# Estimates from a network trained on simulations

formula & symmetry & system & method & remark & result \\
\hline
Ac2TiN3H & Immm & (101) surface & ML-DFT-r2SCAN & - & ionization energy 3.24 eV \\
Hf5Sn3 on a Ga2AsSb(110) substrate & - & - & ML-r2SCAN with HSE06 band edges & this method failed a lab check & electron injection barrier 0.07 eV \\